Surrogate-model predictions for materials that may not exist.

the Na3UGe2Te6(100) surface in C2/m, No. 12 (from the bulk band edges) was studied in ML-DFT-HSE06, where its ionisation energy equals 4.89 eV. the K3POS3(010) surface in Cmc2_1, No. 36 (from the bulk band edges) was studied in ML-DFT-HSE06, where its ionisation energy equals 4.71 eV.